Estimated by a model fitted to DFT

| Formula | Functional | Remark | Work of separation [J/m²] |
|---|---|---|---|
| C2/m CuAl(001) on Fm-3m NiO(100) | ML-r2SCAN+rVV10 | this method failed a lab check: work of separation | 1.82 |
| Hf(101̄1)/Ru(101̄1) junction | ML-r2SCAN+rVV10 | - | 5.64 |
| P4/mmm NbRu(111) on Immm Li2PdO2(001) | ML-r2SCAN+rVV10 | this method failed a lab check: work of separation | 2.34 |
| Sb(0001) on Mo2N(100) (anti-anatase structure) | ML-r2SCAN+rVV10 | this method has passed no lab check, and failed one on pairs that react | 1.46 |
| CuTe(001)/Ru₅Si₃(110) junction | ML-r2SCAN+rVV10 | - | 1.77 |
| Ba₂ZnBi₂(010)/SrY₂O₄(001) junction | ML-r2SCAN+rVV10 | - | 0.72 |
| Ni₂Ge(101)/hexagonal C(0001) junction | ML-r2SCAN+rVV10 | - | 0.37 |
| Pm-3m ScPd3(111) on Pm-3m Pd3Sn(111) | ML-r2SCAN+rVV10 | - | 3.53 |
| RuAl(111)/ThRh₃(111) junction | ML-r2SCAN+rVV10 | - | 3.93 |
| Ti(0001)/tetragonal zirconia-structured HfO₂(101) interface | ML-r2SCAN+rVV10 | this method failed a lab check: a work of adhesion's change between two substrates | 2.73 |
| Hf(0001)/AgAuF₄(100) junction | ML-r2SCAN+rVV10 | this method failed a lab check: work of separation | 7.09 |
| hexagonal Co(101̄1)/ScAlO₃(110) junction | ML-r2SCAN+rVV10 | this method failed a lab check: work of separation | 1.62 |